Zn0.4375Cd0.5625Se/In0.75Ga0.25As0.3125P0.6875 on InP(001) / ML-HSE06 + SOC (remark: this method failed a lab check) / valence band lineup (Zn0.4375Cd0.5625Se measured from In0.75Ga0.25As0.3125P0.6875): -0.55 eV
crystalline Hf3TiC4/Al2O3 / ML-r²SCAN (remark: a learned potential made the glass; this method failed a lab check) / effective work function (EWF): 4.65 eV
ReZr on amorphous HfSiO4 / ML-r²SCAN (remark: a learned potential made the glass) / unrelaxed work of separation: 2.45 J/m²
Ag4In4(TeO4)(SeO4)7 (Cm) / ML-DD-r²SCANH with spin-orbit coupling / estimated bandgap energy: 4.10 eV